ML-r2SCAN with HSE06's shift gives amorphous Zr81La15Ti4 oxide (remark: a learned potential made the glass; this method failed a lab check) an estimated E_g (Tauc) of 4.88 eV.